Values estimated by a neural network for materials that may not exist (not first-principles results):

| Compound | Space group | Theory | Remark | Result |
|---|---|---|---|---|
| RbKLiAlH2F4 | P42/mmc | ML-r2SCAN+rVV10 | - | estimated electronic band gap 6.31 eV |
| amorphous B38P24Mg20Si18 oxide | - | ML-r2SCAN+rVV10 | a learned potential made the glass | ΔE_form -2.66 eV per atom |
| LaCoC2 | Cc | ML-r²SCAN | - | ωp 0.47 eV |
| Fr5LaMg3Si3F26 | I-4m2 | ML-r²SCAN | - | G 18.0 GPa |